* amorphous Zr48N44Ta8 oxide: ML-r²SCAN+rVV10 (remark: a learned potential made the glass) density 4.90 g/cm³
* amorphous As29S56Se15: ML-r²SCAN+rVV10 (remark: a learned potential made the glass) density 3.14 g/cm³
* glassy Zr-Na-Si-Ge-O (cation ratio Zr:Na:Si:Ge = 44:23:21:12): ML-r²SCAN+rVV10 (remark: a learned potential made the glass) density 4.04 g/cm³
* glassy tellurium-fluorine (39 at.% Te and 61 at.% F): ML-r²SCAN+rVV10 (remark: a learned potential made the glass) density 5.28 g/cm³
* glassy strontium-antimony-sulfur (8 at.% Sr, 6 at.% Sb and 86 at.% S): ML-r²SCAN+rVV10 (remark: a learned potential made the glass) density 2.58 g/cm³
* glassy Si21.2Y18.2Al3.9O18.7N38: ML-r²SCAN+rVV10 (remark: a learned potential made the glass) density 4.07 g/cm³
* glassy Hf-Al-Ti-O (cation ratio Hf:Al:Ti = 53:33:14): ML-r²SCAN+rVV10 (remark: a learned potential made the glass) density 7.06 g/cm³
* glassy zinc-germanium-tellurium-selenium (7 at.% Zn, 11 at.% Ge, 11 at.% Te and 71 at.% Se): ML-r²SCAN+rVV10 (remark: a learned potential made the glass) density 4.50 g/cm³